Machine-learning estimates, not calculations

alpha-Al2O3 (R-3c), Zr on Al's site next to interstitial vanadium (V, which isn't a vacancy) by ML-estimated HSE06 hybrid DFT (remark: shallow levels aren't counted) => (4+/3+) CTL above the VBM 1.78 eV
La2O3 (P-3m1), migration of interstitial strontium, hexagonal, charge +2 by ML-r2SCAN => migration energy 1.44 eV
zircon, ZrSiO4, vacancy of Si next to a vacancy of Si by surrogate HSE06 (remark: shallow levels aren't counted) => transition level above valence band (-5/-8) 3.75 eV
zinc-blende AlAs (F-43m), W_Al-Li_i complex by ML-HSE06 => binding energy (positive if they attract) (W_Al(-1) + Li_i(+1) → W_Al–Li_i(0)) 0.74 eV
silicon, Co atom at an interstitial site beside a Cl interstitial by ML-HSE06 => binding energy (positive if they attract) (Cl_i(0) + Co_i(+1) → Cl_i–Co_i(+1)) 0.5 eV
α-quartz SiO2, interstitial Na and one Na atom in an interstitial position side by side by ML-estimated HSE06 => binding energy at E_F = the conduction band's bottom 0.22 eV
wurtzite GaN, P atom occupying a Ga site next to Ti replacing a Ga atom by estimated HSE06 (remark: shallow levels aren't counted) => ε(+1/0) above the valence band maximum 2.98 eV
tetragonal SrTiO3, vacant Sr site next to Lu at a site normally held by Sr by ML-HSE06 => binding energy at E_F = the conduction band's bottom -0.08 eV
ZrO2, +1 state of mobile interstitial I, monoclinic by ML-HSE06 => migration barrier 1.89 eV
wurtzite AlN (P63mc), Li_i defect and C occupying one N site side by side by surrogate HSE06 => defect-pair binding energy for C_N(-1) + Li_i(+1) → C_N–Li_i(0) 0.98 eV
monoclinic HfO2 (P21/c), interstitial Cu next to interstitial vanadium (V, which isn't a vacancy) by surrogate hybrid DFT (HSE06) => binding energy Eb (neutral pair from neutral constituents, energy cost of separating the pair) 1.01 eV
zinc-blende GaAs, Co_i-Mn_i complex by surrogate HSE06 => binding energy for all-neutral constituents 0.35 eV